Mo₃Sb₄.₈₈Te₂.₁₂ has a room-temperature ML-estimated elastic constant C11 of 143 GPa.

AgNi has a room-temperature ML-estimated elastic constant C11 of 176 GPa.